Predictions of a model fitted to DFT for materials that may not exist (not calculations).

Within ML-r²SCAN, Sr2CuMn3Ga4 [P-4m2] is found to have a R(650 nm) of 59.3 %.

Within ML-r²SCAN, IrAg7Cu4 [P-1] is found to have an ω_p,min of 4.38 eV.

Within ML-r2SCAN+SOC, CaInNbO5 [Fmmm] is found to have a r2SCAN band gap with spin-orbit coupling of 3.05 eV.

Se vacancy in Cd3Hg3Se10S2 [P-4m2] was studied in ML-r2SCAN+rVV10 with HSE06 band edges (remark: further charges may be stable), where its E_CBM - E(0/-1) equals 0.13 eV.

Within ML-r2SCAN+SOC, Rb2NpCu2Te4 [C2/m] is found to have a coefficient α of the SOC-induced valence-band spin splitting of 0.0000 eV Å.

rubidium hexafluoronickelate(IV) (Rb2NiF6) [Fm-3m] was studied in ML-r2SCAN+U shifted to the HSE06 gap, where its Abbe no. equals 27.7.

Mn2Ni3Rh3 [Pmmm] was studied in ML-r²SCAN, where its −ε_1/ε_2 at 633 nm equals 0.19.

La3ZrCu16P8 [P42/mnm] was studied in ML-r2SCAN+rVV10, where its R(450 nm) equals 46.4 %.

fluorite-type PrH2(110)/fcc Au(100) was studied in ML-r2SCAN+rVV10, where its smallest cross-interface atomic separation equals 2.56 Å.

Within ML-r²SCAN, Mn4Nb3ZnNiOs3 [P-6m2] is found to have an ε″ (interband, 1.25 eV) of 41.5.

NbHfNiPt [F-43m] was studied in ML-r²SCAN, where its ε″ (interband, 1.5 eV) equals 19.0.

the interface of SiGe (25% Ge) with In0.3125Al0.6875As0.375P0.625 (substrate: GaAs(001)) was studied in ML-HSE06+SOC, where its estimated band gap of the first layer equals 0.81 eV.

Ag5Fe3F12 [P-62m] was studied in ML-r²SCAN, where its Curie–Weiss temperature equals -45 K.

Within ML-r2SCAN shifted to the HSE06 gap, BaMg2Ti2O7 [Imm2] is found to have an estimated offset of the absorption onset above the band gap of 0.665 eV.

Within ML-r2SCAN+U, FeGeO3 [C2/c] is found to have a highest zone-center longitudinal optical phonon frequency of 852 cm^-1.

Within ML-r²SCAN, HfV3C2S2 [P3m1] is found to have a R(550 nm) of 46.5 %.